Estimated by a model fitted to DFT

Al(001) on Ga-ended Ti2GaC(0001) (211 MAX structure) by ML-r²SCAN+rVV10 (remark: this method has passed no lab check, and failed one on pairs that react) → interface separation energy 2.2 J m⁻²
orthorhombic BaZnOS(001)/hexagonal ZnS(0001)A interface by ML-r²SCAN+rVV10 → work of separation per unit area 0.75 J m⁻²
Fm-3m Ar(100) on C2/c BiVO4(010) by ML-r²SCAN+rVV10 → work of separation per unit area 0.17 J m⁻²
CsCl-type YbPd(110)/1:2 ordered perovskite Ba$_{3}$MgNb$_{2}$O$_{9}$(11$\bar{2}$0) interface by ML-r²SCAN+rVV10 (remark: this method failed a lab check: work of separation) → work of separation per unit area 1.43 J m⁻²
rhombohedral Y$_{2}$C(10$\bar{1}$4)/FeSi-type PdGa(110) interface by ML-r²SCAN+rVV10 → work of separation per unit area 2.48 J m⁻²
Pm-3m TaIr3(110) on Fm-3m TaN(100) by ML-r²SCAN+rVV10 → work of separation per unit area 4.01 J m⁻²
R-3m Sb(01-15) on R-3m Cs2O(0001) by ML-r²SCAN+rVV10 (remark: this method failed a lab check: work of separation) → work of separation per unit area 0.39 J m⁻²
body-centered cubic Mo(110)/orthorhombic Sr$_{2}$Ta$_{2}$O$_{7}$(010) interface by ML-r²SCAN+rVV10 (remark: this method failed a lab check: work of separation) → work of separation per unit area 1.14 J m⁻²
hexagonal Hf(10$\bar{1}$1)/cubic GaN(110) interface by ML-r²SCAN+rVV10 (remark: this method failed a lab check: work of separation) → work of separation per unit area 3.67 J m⁻²
hexagonal Mg(10$\bar{1}$0)/rhombohedral NdAlO$_{3}$(0001) interface by ML-r²SCAN+rVV10 (remark: this method failed a lab check: work of separation) → work of separation per unit area 1.22 J m⁻²
inverse perovskite Ti$_{3}$AlN(100)/monoclinic Ag$_{2}$SiS$_{3}$(001) interface by ML-r²SCAN+rVV10 (remark: this method failed a lab check: work of separation) → work of separation per unit area 1.58 J m⁻²
Fm-3m Ac(111) on Fm-3m K2PtCl6(111) by ML-r²SCAN+rVV10 (remark: this method failed a lab check: work of separation) → work of separation per unit area 3.01 J m⁻²
orthorhombic CaCl$_{2}$(010)/cubic antiperovskite Sr$_{3}$BiN(110) interface by ML-r²SCAN+rVV10 → work of separation per unit area 0.42 J m⁻²
L12 ScRh$_{3}$(100)/orthorhombic AlInN$_{2}$(110) [wurtzite (10-10)] interface by ML-r²SCAN+rVV10 (remark: this method failed a lab check: work of separation) → work of separation per unit area 2.83 J m⁻²
cubic Li$_{2}$Te(110)/trigonal CaMg$_{2}$N$_{2}$(10$\bar{1}$1) interface by ML-r²SCAN+rVV10 → work of separation per unit area 0.51 J m⁻²
tetragonal TiAl$_{3}$(112)/monoclinic Bi$_{2}$O$_{3}$(010) interface by ML-r²SCAN+rVV10 (remark: this method failed a lab check: work of separation) → work of separation per unit area 1.26 J m⁻²
orthorhombic YGe(001)/tetragonal Ag$_{2}$BaGeS$_{4}$(100) interface by ML-r²SCAN+rVV10 (remark: this method failed a lab check: work of separation) → work of separation per unit area 1.1 J m⁻²
cubic YB$_{6}$(111)/CsCl-type HoRh(111) interface by ML-r²SCAN+rVV10 → work of separation per unit area 2.99 J m⁻²
P21/c MoO2(10-1) on Fm-3m DyH2(111) by ML-r²SCAN+rVV10 → work of separation per unit area 2.89 J m⁻²
trigonal SrMg$_{2}$As$_{2}$(0001)/trigonal HfSe$_{2}$(0001) interface by ML-r²SCAN+rVV10 → work of separation per unit area 0.46 J m⁻²
hexagonal AuSn(10$\bar{1}$1)/hexagonal Y$_{5}$Ge$_{3}$(10$\bar{1}$0) interface by ML-r²SCAN+rVV10 → work of separation per unit area 2.73 J m⁻²
antifluorite Rh$_{2}$P(110)/cubic LaCd(111) interface by ML-r²SCAN+rVV10 → work of separation per unit area 3.08 J m⁻²
MgCu2-type HfMo$_{2}$(100)/orthorhombic HfSi(210) interface by ML-r²SCAN+rVV10 → work of separation per unit area 4.54 J m⁻²
trigonal MgI$_{2}$(0001)/orthorhombic SrCaSi(001) interface by ML-r²SCAN+rVV10 → work of separation per unit area 0.31 J m⁻²
P63/mmc TiSe(10-10) on I41/amd Zr9S2(001) by ML-r²SCAN+rVV10 → work of separation per unit area 2.42 J m⁻²
Im-3m V(110) on Ccce AuSn4(001) by ML-r²SCAN+rVV10 → work of separation per unit area 2.84 J m⁻²
Fd-3m Bi2Ir2O7(100) on C2/m TaSb2(20-1) by ML-r²SCAN+rVV10 → work of separation per unit area 1.39 J m⁻²
monoclinic TaAs$_{2}$(10$\bar{1}$)/cubic TaN(100) interface by ML-r²SCAN+rVV10 → work of separation per unit area 1.73 J m⁻²
P6222 TaGe2(0001) on P4/mmm Ba2Nb5O9(001) by ML-r²SCAN+rVV10 → work of separation per unit area 1.64 J m⁻²
trigonal Nd$_{2}$O$_{2}$Se(01$\bar{1}$1)/trigonal BaMg$_{2}$Bi$_{2}$(10$\bar{1}$1) interface by ML-r²SCAN+rVV10 → work of separation per unit area 0.64 J m⁻²
hexagonal MoC(10$\bar{1}$0)/orthorhombic CoGe$_{2}$(110) interface by ML-r²SCAN+rVV10 → work of separation per unit area 3.71 J m⁻²
TiAl3-type NbGa$_{3}$(101)/trigonal Ta$_{2}$C(01$\bar{1}$1) interface by ML-r²SCAN+rVV10 → work of separation per unit area 3.3 J m⁻²